Estimated by a model fitted to DFT

crystal  symmetry  case  theory  remark  Ec − ε(+3/+4) [eV]
monoclinic hafnium oxide  P2₁/c, monoclinic  N_O–Lu_Hf center  surrogate HSE06 hybrid DFT  shallow levels aren't counted  4.96